# ML estimates for known or invented materials

We ran ML-r2SCAN on Fe64Zr24Bi12 glass (remark: a learned potential made the glass) and found that its density is 8.02 g/cm^3.